Machine-learning estimates, not calculations

## 4H-SiC, Mg_Si-S_C pair
ML-estimated HSE06 results
remark: shallow levels aren't counted
+1/0 level relative to the VBM: 0.34 eV

## bixbyite In2O3, nearest-neighbour pair of La on the In sublattice and the V_In defect
estimated HSE06 results
remark: shallow levels aren't counted
transition level above valence band (0/-3): 2.21 eV

## molybdenite (MoS2) in P63/mmc, C_i defect with a single F atom replacing S as its nearest neighbour
estimated HSE06 results
remark: shallow levels aren't counted
ε(0/-1) referenced to the valence band edge: 1.12 eV

## InGaZnO4 in P2/m, nearest-neighbor pair of a Cd atom occupying an In site and B substituting for Ga, an ordered alloy
ML-predicted HSE06 results
remark: shallow levels aren't counted
thermodynamic +1/0 level above the valence band: 0.3 eV

## α-Al2O3, Lu_Al substitutional defect and substitutional C on the Al site on neighbouring sites
ML-predicted HSE06 results
remark: shallow levels aren't counted
transition level above valence band (+3/+2): 0.13 eV

## monoclinic HfO2, K on Hf's site next to a vacancy of O
ML-HSE06 results
remark: shallow levels aren't counted
E(+1/-1) − E_VBM: 1.31 eV

## monoclinic ZrO2, complex of B at a site normally held by Zr and the Mg_Zr substitutional defect at nearest-neighbour separation
surrogate HSE06 results
remark: shallow levels aren't counted
ε(0/-1) above the valence band maximum: 1.18 eV

## anatase TiO2, P_O-Sr_Ti complex
ML-predicted HSE06 results
remark: shallow levels aren't counted
transition level above valence band (+5/+3): 2.06 eV

## quartz-type GeO2, first-neighbour pair formed by Be at an interstitial site and Ga substituting for Ge
estimated HSE06 results
remark: shallow levels aren't counted
+1/-1 ionization level above the VBM: 5.27 eV

## bixbyite Y2O3, Zr_Y substitutional defect paired with an extra Y atom between lattice sites at nearest-neighbour distance
ML-estimated HSE06 results
remark: shallow levels aren't counted
0/-1 level, VBM-referenced: 5.41 eV

## rutile SnO2, N occupying one O site and a single Be atom replacing Sn side by side
estimated HSE06 results
remark: shallow levels aren't counted
transition level above valence band (+5/+4): 0.26 eV

## rhombohedral LaAlO3 in R-3c, complex of Ge occupying one La site and an interstitial Be atom at nearest-neighbour separation
surrogate HSE06 results
remark: shallow levels aren't counted
transition level above valence band (+3/+1): 3.09 eV

## Hf0.5Zr0.5O2 in hafnia's polar orthorhombic form, with Hf and Zr in alternate (001) planes, Re_Zr substitutional defect paired with an extra Li atom between lattice sites at nearest-neighbour distance
ML-estimated HSE06 results
remark: shallow levels aren't counted
transition level above valence band (+2/+1): 3.5 eV

## wurtzite AlN, interstitial C beside Ge substituting for Al
estimated HSE06 results
remark: shallow levels aren't counted
energy of the -1/-3 transition above the valence band top: 5.33 eV

## cubic BN, Mg on B's site next to Zn on B's site
surrogate HSE06 results
remark: shallow levels aren't counted
ε(+1/0) above the valence band maximum: 0.22 eV

## wurtzite BeO in P63mc, As_Be-Ba_Be complex
ML-estimated HSE06 results
remark: shallow levels aren't counted
+1/-1 level relative to the VBM: 5.87 eV

## monoclinic Ga2O3, O vacancy with Nb occupying one Ga site as its nearest neighbour
ML-estimated HSE06 results
remark: shallow levels aren't counted
transition level above valence band (+4/+2): 2.19 eV

## beta-Si3N4 in P63/m, Be on Si's site next to a vacancy of N
ML-estimated HSE06 results
remark: shallow levels aren't counted
transition level above valence band (+1/-1): 1.34 eV

## sinoite (Si2N2O), magnesium at a silicon site paired with oxygen substituting for nitrogen
ML-estimated HSE06 results
remark: shallow levels aren't counted
(-1/-3) level measured from the valence band maximum: 6.35 eV

## α-quartz SiO2, single F atom replacing O and one Lu atom in place of a host Si atom on neighbouring sites
ML-predicted HSE06 results
remark: shallow levels aren't counted
transition level above valence band (+1/0): 0.91 eV

## zinc-blende GaAs, S at an As site beside a Na_Ga substitution
surrogate HSE06 results
remark: shallow levels aren't counted
ε(0/-1) above the valence band maximum: 0.07 eV

## cubic Sc2O3, nearest-neighbor pair of a H_i interstitial and arsenic in place of one oxygen atom
estimated HSE06 results
remark: shallow levels aren't counted
transition level above valence band (0/-2): 4.38 eV

## B1 MgO, Zr_Mg substitutional defect next to one Te atom in place of a host O atom
ML-predicted HSE06 results
remark: shallow levels aren't counted
transition level above valence band (0/-1): 6.54 eV

## hexagonal La2O3, nearest-neighbour pair of an extra N atom between lattice sites and Cl substituting for O
estimated HSE06 results
remark: shallow levels aren't counted
transition level above valence band (-1/-2): 5.07 eV